Compound  Symmetry  Method  Effective mass of a hole (m*_h) [mₑ]
Ba2PtH4  Pmmn, no. 59  ML-r2SCAN+rVV10  1.0
RbAl2F7  P2/m, no. 10  ML-r2SCAN meta-GGA  12
K2TlSb  Fm-3m, no. 225  ML-r2SCAN+rVV10  0.5
Rb2NaFeCl6  Fm-3m, no. 225  ML-r2SCAN+U+rVV10  2.2
BiRbS2  Pnma, no. 62  ML-r2SCAN+rVV10  2.2
LiBaGaP2  I-4m2, no. 119  ML-r2SCAN+rVV10  0.5
NaTl4F5  I4/m  ML-r2SCAN meta-GGA  1.0
LaC2GaO6  C2/c, no. 15  ML-r2SCAN meta-GGA  3
Ag2In2TeS3  C2, no. 5  ML-r2SCAN meta-GGA  0.7
TlSbP3H5F20  C2/m  ML-r2SCAN+rVV10  7
LaCoRuO6  P42nm, no. 102  ML-r2SCAN+U  5
Rb4NaVWO4F8  P-1, no. 2  ML-r2SCAN+rVV10  23
K8Sb2PbSeS  P-1, no. 2  ML-r2SCAN+rVV10  4
BePtSe3  C2/m, no. 12  ML-r2SCAN+rVV10  0.8
Am4Zr3TiO14  R-3m, no. 166  ML-r2SCAN meta-GGA  9
Ag10Mo4W6O35  Cmce, no. 64  ML-r2SCAN meta-GGA  7
Fe4MoWO12  C2/m, no. 12  ML-r2SCAN meta-GGA  4
B12H7BrCl2Zn3Se  P-1, no. 2  ML-r2SCAN+rVV10  3
Na6MgAl4Si13O36  C2, no. 5  ML-r2SCAN meta-GGA  12
MgMnC4O8  Pmna  ML-r2SCAN meta-GGA  18
Tl4GeSiTe6  P1, no. 1  ML-r2SCAN+rVV10  0.7
Na3Lu(PO4)2  P21/m  ML-r2SCAN meta-GGA  8
Cd4ZnBe3S8  P-4, no. 81  ML-r2SCAN+rVV10  1.0
C18H15FN2O2  P-1, no. 2  ML-r2SCAN+rVV10  11